Formula, Space group, Functional, Remark, top zone-centre optical mode [cm-1]
NiCuAu2, P4/mmm, ML-r²SCAN, without LO-TO splitting, 212
Al3Co3Ir3Pd3Pt8, Fmm2, ML-r²SCAN, without LO-TO splitting, 312
Sr(TeCN)Cl, P21/m, ML-r²SCAN, without LO-TO splitting, 2223
Li3V4O12, P-1, ML-r²SCAN, without LO-TO splitting, 991
Ag6Cd3Sb4Se9S3, P1, ML-r2SCANh, without LO-TO splitting, 306
MgSiTe3, P-31m, ML-r2SCAN+rVV10, without LO-TO splitting, 437
RbEuSiTe4, I4/mmm, ML-r2SCAN+rVV10, without LO-TO splitting, 346
Na21Tc7MoO37, P1, ML-r2SCAN0, without LO-TO splitting, 932
Zr7Ti7InPt4, P4/nmm, ML-r²SCAN, without LO-TO splitting, 299
Ba2SrW3F18, R-3, ML-r2SCAN+U, without LO-TO splitting, 635
CsMo2O3(PO4)2, P21/c, ML-r2SCAN+U, without LO-TO splitting, 1179
TlVSe3, Pnma, ML-r²SCAN, without LO-TO splitting, 330
MgCd13SbTe2Br25, P-6, ML-r2SCAN+rVV10, without LO-TO splitting, 236
Mg2Sn2Sb3N, C2, ML-r²SCAN, without LO-TO splitting, 521
Y3LuAl4Ag8Se16, Pmn21, ML-r2SCAN+rVV10, without LO-TO splitting, 384
Hg2SiO4, Pnma, ML-HSE, without LO-TO splitting, 993
SrCa2SeF6, P-1, ML-r²SCAN, without LO-TO splitting, 430
Tl3SbO3, P42/ncm, ML-r2SCAN+rVV10, without LO-TO splitting, 600
SnZnGaF7, C2/c, ML-r2SCAN+U, without LO-TO splitting, 570
Ba3Zr2S7, I4/mmm, ML-r²SCAN, without LO-TO splitting, 378
C8H8N8S2Zn, P-1, ML-r2SCAN+rVV10, without LO-TO splitting, 3439
Ti3VNi8O16, Fm-3m, ML-r2SCAN+U, without LO-TO splitting, 759
Mn2Sb7P3S8O9, Cc, ML-r2SCAN+rVV10, without LO-TO splitting, 994
Er2LuC2, P4mm, ML-r²SCAN, without LO-TO splitting, 548
Sr12PuAu6O23, P21, ML-r²SCAN, without LO-TO splitting, 640
Ba2SrBi2, Cmc21, ML-r2SCAN+rVV10, without LO-TO splitting, 140
MnCr2Fe5O12, Cmc21, ML-r2SCAN+U, without LO-TO splitting, 716
CaSrGeTe4, P212121, ML-r²SCAN, without LO-TO splitting, 240
MgBiF6, P1, ML-r²SCAN, without LO-TO splitting, 540
CoGeO3, R-3, ML-r2SCAN+U, without LO-TO splitting, 699
Hg5In2S8, C2, ML-r²SCAN, without LO-TO splitting, 329
PMoO5, P4/n, ML-r2SCAN+U+rVV10, without LO-TO splitting, 1148